Compound; Space group; Functional; Result
V4Rh2Sc3; C2/m, #12; ML-r2SCAN meta-GGA; imaginary part of the interband dielectric function at 5 eV 8.7
Mg2Cr3SbSe7S; P-1; ML-r²SCAN+rVV10; saturation magnetic polarisation J_s 0.323 T
Si9O4N6; I4/mmm, #139; ML-r2SCAN meta-GGA; phonon free energy F_ph(298 K) 86 meV/atom
Ni19Pa4Ti3Te2; P-4m2, #115; ML-r2SCAN meta-GGA; mass density 9.9 g/cm^3